Values estimated by a neural network

[ML-r²SCAN] Sc5GeS4 (I4/m): ΔHf = -1.91 eV/atom
[ML-r²SCAN] BaInCoTe₄ (I222, orthorhombic): ΔHf = -0.74 eV/atom
[ML-r²SCAN] SrCePt4Ge2 (P-6m2): ΔHf = -0.94 eV/atom
[ML-r²SCAN] MgGaAlS₄ (Imma, orthorhombic): ΔHf = -1.19 eV/atom
[ML-r²SCAN] InCu₄Bi₇W₈O₃₈ (F-43m, cubic): ΔHf = -1.81 eV/atom
[ML-r2SCANh] Cu2HfZrSe2S4 (P21/m): ΔHf = -1.18 eV/atom
[ML-r2SCANh] CrGeTeO8 (P-1): ΔHf = -1.41 eV/atom
[ML-HSEsol] ZnFeS₂ (R3m, rhombohedral): ΔHf = -0.80 eV/atom
[ML-r²SCAN] Tm₆Pd₂Ge (Immm, orthorhombic): ΔHf = -0.68 eV/atom
[ML-r2SCAN+rVV10] TaPd2Te4 (Pmc21): ΔHf = -0.39 eV/atom
[ML-r²SCAN] Ba3CaPa2O9 (R3): ΔHf = -3.55 eV/atom
[ML-r2SCAN+rVV10] Ca₁₂Bi₄PN₃ (Im-3m, cubic): ΔHf = -1.23 eV/atom
[ML-HSE06] LiInAs₂S₆ (C2/m, monoclinic): ΔHf = -0.44 eV/atom
[ML-r²SCAN] ZrY₂ (P6₂22, hexagonal): ΔHf = 0.05 eV/atom
[ML-r²SCAN] Pd₆CuIn (P4/mmm, tetragonal): ΔHf = -0.25 eV/atom
[ML-r2SCAN+rVV10] Y₅Ni₂Te₂ (Cmcm, orthorhombic): ΔHf = -0.88 eV/atom